Machine-learning estimates, not calculations

| Crystal | Symmetry | Case | Method | Remark | Result |
|---|---|---|---|---|---|
| fluorite CaF2 | - | tellurium–silicon complex (Te_F–Si_F) | surrogate hybrid DFT (HSE06) | shallow levels aren't counted | transition level ε(6+/4+) measured from the VBM 1.85 eV |
| diamond cubic Si | Fd-3m | interstitial Co next to interstitial H | estimated hybrid DFT (HSE06) | - | complex binding energy (Fermi energy at mid-gap, energy cost of separating the pair) 0.81 eV |
| zinc-blende GaAs | F-43m, No. 216 | lithium–beryllium complex (Li_Ga–Be_Ga) | surrogate hybrid DFT (HSE06) | - | complex binding energy (Fermi energy at mid-gap, energy cost of separating the pair) -0.57 eV |
| monoclinic ordered Hf0.5Zr0.5O2 | Pc, No. 7 | lithium–indium complex (Li_Hf–In_Zr), alloy with ordered site occupancy | estimated hybrid DFT (HSE06) | - | complex binding energy ((In_Zr–Li_Hf) (q = -2) from In_Zr (q = -1) + Li_Hf (q = -1), energy cost of separating the pair) 0.31 eV |
| β-Ga2O3 | C2/m | interstitial C next to interstitial H | ML-predicted hybrid DFT (HSE06) | shallow levels aren't counted | transition level ε(3+/2+) measured from the VBM 2.04 eV |
| sphalerite-type CdTe | - | molybdenum–aluminum complex (Mo_Cd–Al_Cd) | estimated hybrid DFT (HSE06) | shallow levels aren't counted | transition level ε(2+/+) measured down from the CBM 1.01 eV |
| θ-Al2O3 | C2/m, No. 12 | chlorine–calcium complex (Cl_O–Ca_Al) | ML-predicted hybrid DFT (HSE06) | shallow levels aren't counted | transition level ε(+/0) measured from the VBM 0.56 eV |
| A-type La2O3 | - | niobium–indium complex (Nb_La–In_La) | ML-estimated hybrid DFT (HSE06) | - | complex binding energy ((In_La–Nb_La) (q = -2) from In_La (q = -2) + Nb_La (q = 0), energy cost of separating the pair) 0.35 eV |
| cubic Y2O3 | Ia-3, No. 206 | yttrium–carbon complex (Y_i–C_O) | ML-hybrid DFT (HSE06) | shallow levels aren't counted | transition level ε(2+/+) measured from the VBM 2.55 eV |
| 4H-SiC | P63mc | Pt on C's site next to Te on Si's site | ML-hybrid DFT (HSE06) | shallow levels aren't counted | transition level ε(0/-) measured down from the CBM 0.25 eV |
| m-HfO2 | - | vacancy–yttrium complex (Va_Hf–Y_Hf) | surrogate hybrid DFT (HSE06) | shallow levels aren't counted | transition level ε(-/3-) measured from the VBM 2.16 eV |
| bixbyite In2O3 | - | silicon–boron complex (Si_O–B_In) | ML-estimated hybrid DFT (HSE06) | - | complex binding energy ((B_In–Si_O) (q = +2) from B_In (q = 0) + Si_O (q = +2), energy cost of separating the pair) 2.39 eV |
| anatase TiO2 | I41/amd | N on O's site next to interstitial Cl | ML-hybrid DFT (HSE06) | shallow levels aren't counted | transition level ε(0/-) measured from the VBM 3.01 eV |
| wurtzite AlN | P63mc | Ca on Al's site next to Na on Al's site | ML-hybrid DFT (HSE06) | - | complex binding energy (Fermi energy at the valence band edge, energy cost of separating the pair) 0.4 eV |
| SiGe | F-43m | Bi migration by the interstitial mechanism, ordered zinc-blende, charge +1 | estimated hybrid DFT (HSE06) | - | migration barrier 1.38 eV |
| HfSiO4 | I41/amd | Cu migration by the interstitial mechanism, zircon-type, charge 0 | ML-estimated DFT (r2SCAN) | - | migration barrier 0.18 eV |
| CuAu-I ordered In0.5Ga0.5As | P-4m2, No. 115 | tin–sodium complex (Sn_In–Na_In), alloy with ordered site occupancy | ML-predicted hybrid DFT (HSE06) | - | complex binding energy (Fermi energy at the conduction band edge, energy cost of separating the pair) 0.54 eV |
| zincite (ZnO) | - | beryllium–nickel complex (Be_i–Ni_Zn) | surrogate hybrid DFT (HSE06) | - | complex binding energy ((Ni_Zn–Be_i) (q = 0) from Ni_Zn (q = 0) + Be_i (q = +2) + 2 e⁻, energy cost of separating the pair) 0.39 eV |
| tetragonal SrTiO3 | I4/mcm | C on O's site next to In on Sr's site | ML-estimated hybrid DFT (HSE06) | shallow levels aren't counted | transition level ε(7+/5+) measured from the VBM 1.75 eV |
| quartz-type GeO2 | - | lithium–calcium complex (Li_Ge–Ca_Ge) | ML-hybrid DFT (HSE06) | shallow levels aren't counted | transition level ε(0/-) measured from the VBM 2.04 eV |
| 2H-WSe2 | - | titanium–molybdenum complex (Ti_W–Mo_W) | surrogate hybrid DFT (HSE06) | - | complex binding energy ((Mo_W–Ti_W) (q = 0) from Mo_W (q = 0) + Ti_W (q = 0), energy cost of separating the pair) -0.09 eV |
| zinc-blende GaP | F-43m, No. 216 | vanadium diffusing interstitially, neutral charge state | surrogate DFT (r2SCAN) | - | migration barrier 1.08 eV |
| rutile SnO2 | P42/mnm | Lu on Sn's site next to interstitial H | ML-estimated hybrid DFT (HSE06) | - | complex binding energy ((Lu_Sn–H_i) (q = +1) from Lu_Sn (q = 0) + H_i (q = +1), energy cost of separating the pair) 0.47 eV |
| diamond-cubic Ge | Fd-3m, No. 227 | sulfur–palladium complex (S_Ge–Pd_Ge) | ML-hybrid DFT (HSE06) | shallow levels aren't counted | transition level ε(2+/+) measured from the VBM 0.04 eV |